MgO<sub>5</sub>Y<sub>2</sub>Zn (space group Immm, orthorhombic) by ML-r²SCAN => gap slope with pressure 6 meV/GPa